SrZrV$_2$O$_8$ (space group I-4m2, tetragonal) | ML-r²SCAN | bulk modulus 142 GPa